Estimated by a model fitted to DFT

[ML-estimated r2SCAN+rVV10] cubic ZnFe2O4 (100) on cubic CrN (100): work of separation per unit area = 2.02 J m⁻²
[ML-estimated r2SCAN+rVV10] orthorhombic BaPd (010) on tetragonal LaCuOS (001) (remark: this method failed a lab check: work of separation): work of separation per unit area = 1.68 J m⁻²
[ML-estimated r2SCAN+rVV10] bcc Li (111) on orthorhombic Y4C5 (010): work of separation per unit area = 2.16 J m⁻²
[ML-estimated r2SCAN+rVV10] antifluorite K2S (110) on tetragonal BaMoO4 (101): work of separation per unit area = 0.74 J m⁻²
[ML-estimated r2SCAN+rVV10] orthorhombic BaCl2 (100) on orthorhombic Ba2ZnAs2 (010): work of separation per unit area = 0.44 J m⁻²
[ML-estimated r2SCAN+rVV10] fcc Ag (111) on C49 ZrSi2 (021): work of separation per unit area = 2.04 J m⁻²
[ML-estimated r2SCAN+rVV10] orthorhombic SrBi2Ta2O9 (100) on spinel MgIn2S4 (100): work of separation per unit area = 1.2 J m⁻²
[ML-estimated r2SCAN+rVV10] Cmce Bi2TeO6(010) on Fm-3m Na2O(110): work of separation per unit area = 1.44 J m⁻²